Surrogate-model predictions

ML-r²SCAN+rVV10 predicts that TaAs2(20-1) grown on SrCeN2(10-14) (remark: this method failed a lab check: work of separation) has a work of separation of 1.36 J m⁻².
ML-r²SCAN+rVV10 gives LaCuO2(11-20) grown on BaMg2P2(0001) a work of separation of 0.93 J m⁻².
ML-r²SCAN+rVV10 predicts that CoGa(110) grown on ZnGa2O4(100) (remark: this method failed a lab check: work of separation) has a work of separation of 1.45 J m⁻².
ML-r²SCAN+rVV10 gives P-6m2 TaN(10-10) on Pbcm CaNb2O4(010) (remark: this method failed a lab check: work of separation) a work of separation of 1.46 J m⁻².